Approximate values: calculated results with some random noise added.

Checked the approximate HSE06+SOC valence band offset ΔEv (positive if lower in In0.5625Al0.3125Ga0.125As) for the InP/In0.5625Al0.3125Ga0.125As heterojunction, (001) orientation, at the in-plane lattice constant of InP and got -0.5 eV.
At the approximate HSE06+SOC level, the valence band offset ΔEv (positive if lower in GaAs) for the ZnS0.0625Se0.875Te0.0625/GaAs heterojunction, (110) orientation, at the in-plane lattice constant of GaAs is about -0.93 eV.
Density functional theory with approximate dielectric-dependent hybrid+SOC puts the valence band offset ΔEv (positive if lower in PbHfO3) for BiAl0.25Lu0.75O3/PbHfO3 on BaSnO3(001) at -0.28 eV.
The approximate HSE06+SOC valence band offset ΔEv (positive if lower in MgSe0.3125Te0.6875) for CdSe0.875Te0.125/MgSe0.3125Te0.6875 on CdSe0.625Te0.375(110) is 0.32 eV.
In approximate HSE06+SOC, the valence band offset ΔEv (positive if lower in GaAs0.375P0.625) associated with the GaP/GaP0.625As0.375 heterojunction, (001) orientation, at the in-plane lattice constant of GaP is -0.27 eV.
